Machine-learning estimates for materials that may not exist.

With ML-r2SCAN+rVV10, we obtain for Ba4NH5 in P-3m1 a shear modulus of elasticity of 16.7 GPa.